Machine-learning estimates for materials that may not exist (not simulated directly)

ML-r2SCAN+rVV10 run on amorphous indium silicon germanium oxide (Si/(In+Si+Ge) = 0.25, Ge/(In+Si+Ge) = 0.22) (remark: a learned potential made the glass) finished: formation energy per atom (E_form) = -2.08 eV per atom
ML-r2SCAN+U run on RbFeW2O8 [P-3m1] finished: m_h = 4.6 m_e
ML-r2SCAN meta-GGA run on Ru [P6₃/mmc, No. 194], isolated Ag impurity finished: solution enthalpy referenced to the pure solute element = 2.03 eV
ML-r2SCAN meta-GGA run on a-Se-Ge-As (33 at.% Ge and 27 at.% As, balance Se) (remark: a learned potential made the glass) finished: static k value = 14.7
ML-r2SCAN+rVV10 run on Hf₂S (0001) on Si (100) (remark: this method failed a lab check) finished: ideal work of separation (W_sep) = 3.58 J/m²
ML-r2SCAN meta-GGA run on Ni₄Au₂Ge₇ [C2/m, No. 12] finished: K_0 = 128 GPa
ML-r2SCAN meta-GGA run on amorphous SiO2/HfO2 with an oxide layer of 75% Sr and 25% Na (remark: a learned potential made the glass; this method failed a lab check; the HfO2 is largely crystalline) finished: threshold voltage shift = -1.323 V
ML-r2SCAN meta-GGA run on CsRh₃S₅ [C2/m, No. 12] finished: m_h = 2.17 m_e